Calculated results with some random noise added

hafnon, HfSiO4, interstitial H atom immediately neighbouring a single P atom replacing Si by approximate HSE06 (remark: some electrons of P_Si–H_i(-4) may be the host's own) => -2/-4 thermodynamic level (from VBM) 6.58 eV
monoclinic HfO2 (P21/c), one Li atom in an interstitial position next to Sr occupying one Hf site by approximate HSE06 (remark: the host may rearrange around Sr_Hf–Li_i(+2); a lower state of Sr_Hf–Li_i(+2) may be missing; the host may rearrange around Sr_Hf–Li_i(+1)) => ε(+2/+1) referenced to the valence band edge 0.56 eV
ZrSiO4 (I41/amd), N substituting for O by approximate HSE06 (remark: the host may rearrange around N_O(+4)) => ε(+4/+2) above the valence band maximum 1.26 eV
Hf0.5Zr0.5O2 in hafnia's polar orthorhombic form, with Hf and Zr in alternate (001) planes, La on Zr's site by approximate HSE06 (remark: the host may rearrange around La_Zr(+1)) => position of the +1/0 level above the VBM 0.35 eV